Estimated by a model fitted to DFT

surrogate HSE06 gives the P_N-Ta_Ga complex in wurtzite GaN [P63mc] a binding energy, neutral complex from neutral partners of 0.33 eV.